Pb4Ir3TiO12 [C2/m]; ML-r2SCANh (remark: without LO-TO splitting); highest Γ-point phonon frequency: 732 cm^-1
Mo2Zn [I4/mmm]; ML-GGA-PBEsol; electron-phonon resistivity at 300 K: 18.2 μΩ-cm